Estimated by a model fitted to DFT

compound	symmetry	case	method	remark	result
HfO2	-	O-site N with an adjacent O vacancy, q = -1, polar orthorhombic	ML-r2SCAN	-	energy barrier for diffusion (excluding formation) 2.77 eV
cubic BAs	F-43m	complex of interstitial F and a F_i interstitial	ML-HSE06	-	binding energy (positive if they attract) (Fermi level at the valence band's top) 0.7 eV
Al2O3	C2/m	As on the O site paired with a O vacancy carrying total charge +1, θ-phase	ML-predicted HSE06	-	rate-limiting migration barrier 2.7 eV
β-Si3N4	-	complex of the Sr_Si substitutional defect and substitutional Al on the Si site at nearest-neighbour separation	ML-estimated HSE06	shallow levels aren't counted	energy of the 0/-1 transition above the valence band top 1.12 eV